# ML estimates for known or invented materials (not calculations)

| formula | theory | remark | electron barrier from the first layer into the second [eV] |
|---|---|---|---|
| interface of PbSnO3 with PbTi0.5Hf0.5O3 grown on La0.5Y0.5ScO3(001) | an ML model of a dielectric-dependent hybrid+SOC | this method failed a lab check | 0.5 |
| interface of Sr0.5Pb0.5Hf0.25Sn0.75O3 with Pb0.5Sr0.5TiO3 grown on SrZr0.75Sn0.25O3(001) | an ML model of a dielectric-dependent hybrid+SOC | this method failed a lab check | -1.2 |
| interface of LaScO3 with SrHf0.25Zr0.75O3 grown on AgSbO3(001) | an ML model of a dielectric-dependent hybrid+SOC | this method failed a lab check | -0.7 |
| interface of KSbO3 with CaSnO3 grown on Ba0.5Pb0.5Zr0.5Sn0.5O3(001) | an ML model of a dielectric-dependent hybrid+SOC | this method failed a lab check | 2.5 |
| β-AlGaO3/β-Al1.5In0.25Ga0.25O3 on β-Al0.75In0.25GaO3(010) | an ML model of a dielectric-dependent hybrid+SOC | this method failed a lab check | -0.1 |
| interface of PbSn0.75Hf0.25O3 with KSb0.5Ta0.5O3 grown on BaZrO3(001) | an ML model of a dielectric-dependent hybrid+SOC | this method failed a lab check | 0.0 |
| interface of β-AlGaO3 with β-In0.5Al0.5GaO3 grown on β-Al0.5In0.25Ga1.25O3(010) | an ML model of a dielectric-dependent hybrid+SOC | this method failed a lab check | -1.1 |
| interface of Sr0.5Pb0.5Sn0.75Ti0.25O3 with Pb0.5Ba0.5TiO3 grown on PrScO3(001) | an ML model of a dielectric-dependent hybrid+SOC | this method failed a lab check | -1.2 |
| interface of β-Al0.75In0.5Ga0.75O3 with β-Al0.25In0.25Ga1.5O3 grown on β-Al2O3(−201) | an ML model of a dielectric-dependent hybrid+SOC | this method failed a lab check | 0.0 |
| interface of β-Al0.5In0.25Ga1.25O3 with β-Ga0.75Al1.25O3 grown on β-Al0.75In0.25GaO3(001) | an ML model of a dielectric-dependent hybrid+SOC | this method failed a lab check | 0.9 |
| KNbO3/BaSn0.5Ti0.5O3 on Ba0.5Pb0.5SnO3(001) | an ML model of a dielectric-dependent hybrid+SOC | this method failed a lab check | 1.5 |
| interface of β-AlGaO3 with β-In0.5Al1.5O3 grown on β-Ga2O3(−201) | an ML model of a dielectric-dependent hybrid+SOC | this method failed a lab check | 0.2 |